Surrogate-model predictions

Calculations on the Ni_i defect with the Ga_Ge substitutional defect as its nearest neighbour in rutile GeO2 in P42/mnm with surrogate HSE06 (remark: shallow levels aren't counted) yield a 0/-1 ionization level above the VBM of 3.5 eV.

With ML-estimated HSE06, we obtain for germanium replacing a magnesium atom beside fluorine substituting for oxygen in rock-salt MgO (remark: shallow levels aren't counted) a thermodynamic charge transition level (+1/-1) from the valence band of 5.51 eV.

With ML-HSE06, we obtain for a single Hf atom replacing In directly beside Ba at a site normally held by In in InGaZnO4 in P2/m (an ordered alloy) (remark: shallow levels aren't counted) a +2/+1 charge-state transition energy above the VBM of 0.2 eV.

Calculations on a defect pair of substitutional indium on the gallium site and interstitial vanadium in gallium monoarsenide with ML-predicted HSE06 hybrid DFT (remark: shallow levels aren't counted) yield a (+/0) level relative to the valence band maximum of 1.17 eV.

Calculations on Lu on Y's site next to Na on Y's site in cubic Y2O3 in Ia-3 with surrogate HSE06 (remark: shallow levels aren't counted) yield a E(+1/0) − E_VBM of 0.58 eV.

With ML-HSE06, we obtain for S on the Te sublattice adjacent to one B atom in place of a host Zn atom in cubic ZnTe (remark: shallow levels aren't counted) a +1/-1 level, VBM-referenced of 1.91 eV.

Calculations on the nearest-neighbour configuration of F at an interstitial site and a single C atom replacing Te in zinc-blende CdTe with ML-estimated HSE06 (remark: shallow levels aren't counted) yield a +1/-1 level relative to the VBM of 0.29 eV.

With ML-HSE06, we obtain for B on Hf's site next to Sr on Hf's site in m-HfO2 (remark: shallow levels aren't counted) a -1/-3 level, VBM-referenced of 2 eV.

Calculations on Hf at a Ca site next to S at a F site in fluorite CaF2 with ML-predicted HSE06 (remark: shallow levels aren't counted) yield a location of ε(0/-1) above the valence band edge of 8.37 eV.

With ML-HSE06, we obtain for the first-neighbour pair formed by S at a site normally held by N and Ti substituting for Ga in alpha-GaN (remark: shallow levels aren't counted) a transition level above valence band (+2/+1) of 2.01 eV.

With ML-predicted HSE06 hybrid DFT, we obtain for an O substitutional on Si next to a vanadium substitutional on Si in zinc-blende SiGe in F4̄3m, #216 (chemically ordered alloy) (remark: shallow levels aren't counted) a transition level above valence band (0/-1) of 0.72 eV.

With ML-predicted HSE06, we obtain for a nearest-neighbor pair of a beryllium atom at an interstitial site and a Cl_S substitution in bulk 2H-MoS2 (remark: shallow levels aren't counted) a thermodynamic +1/0 level above the valence band of 1.11 eV.

Calculations on the Be_Al-W_Al pair in theta-Al2O3 with estimated HSE06 (remark: shallow levels aren't counted) yield a +2/+1 level relative to the VBM of 2.3 eV.

Calculations on the O_N-Mn_i complex in h-BN with ML-estimated HSE06 (remark: shallow levels aren't counted) yield a transition level above valence band (+3/+2) of 0.69 eV.

Calculations on an As_Si substitution next to a Ga atom occupying an O site in α-quartz SiO2 with ML-predicted HSE06 (remark: shallow levels aren't counted) yield a ε(0/-1) above the valence band maximum of 5.94 eV.

Calculations on S on O's site next to Sc on Hf's site in Hf0.5Zr0.5O2 in hafnia's polar orthorhombic form, with Hf and Zr in alternate (001) planes with ML-estimated HSE06 (remark: shallow levels aren't counted) yield a transition level above valence band (+1/-1) of 2.37 eV.